Rough figures, taken from calculations and perturbed at random.

System: a tungsten monovacancy in 2H-WSe$_{2}$; functional: approximate HSE06; transition level below conduction band (-2/-3): -0.08 eV.
Our approximate HSE06 estimate of the transition level below conduction band (+2/+1) for As on Si's site next to a vacancy of O in alpha-quartz SiO2 (P3221) (remark: the host may rearrange around As_Si–v_O(+2); As_Si–v_O(+2) may not be converged; the host may rearrange around As_Si–v_O(+1)) is 6.82 eV.
We consider the vacancy-copper pair (V$_\text{Zn}$–Cu$_\text{Zn}$) in zincite (ZnO), for which the approximate HSE06 transition level below conduction band (0/-1) is 2.3 eV.
The approximate HSE06 prediction for the transition level below conduction band (+1/0) of the cadmium-carbon pair (Cd$_\text{Ga}$–C$_\text{Ga}$) in wurtzite GaN is 1.9 eV.
For reference, the approximate HSE06 transition level below conduction band (-2/-4) for a germanium monovacancy in α-quartz GeO$_{2}$ (P3$_{1}$21) (remark: v_Ge(-4) may not be converged; v_Ge can rearrange into a lower defect) is about 1.0 eV.
According to approximate HSE06, the transition level below conduction band (+1/0) for the oxygen-oxygen pair (O$_\text{C}$–O$_\text{C}$) in cubic diamond (C) equals 3.48 eV.
The approximate HSE06 transition level below conduction band (+3/+1) for the oxygen-molybdenum pair (O$_\text{i}$–Mo$_\text{In}$) in bixbyite In$_{2}$O$_{3}$ (Ia$\bar{3}$) is about 1.21 eV.
Evaluating the transition level below conduction band (+4/0) for the vacancy-carbon pair (V$_\text{O}$–C$_\text{O}$) in baddeleyite-type HfO$_{2}$ with approximate HSE06 gives about 3.43 eV.
The transition level below conduction band (-3/-4) for an oxygen–hafnium divacancy (V$_\text{O}$–V$_\text{Hf}$) in m-HfO$_{2}$ (remark: v_Hf–v_O(-4) may not be converged), according to approximate HSE06, is 0.28 eV.
For C on O's site next to F on O's site in HfZrO4 (Pc, an ordered alloy), approximate HSE06 gives the transition level below conduction band (+3/+1) as about 3.12 eV.
The predicted transition level below conduction band (+1/0) for the zinc-germanium pair (Zn$_\text{Ga}$–Ge$_\text{Ga}$) in β-Ga$_{2}$O$_{3}$, using approximate HSE06, is about 3.6 eV.
Based on approximate HSE06, the transition level below conduction band (+2/+1) for an oxygen–aluminum divacancy (V$_\text{O}$–V$_\text{Al}$) in corundum (Al$_{2}$O$_{3}$) (remark: the host may rearrange around v_Al–v_O(+2)) is estimated at about 7.3 eV.
In the approximate HSE06 description of Ca on Al's site next to F on O's site in alpha-Al2O3 (R-3c), the transition level below conduction band (+1/0) is about 7.46 eV.
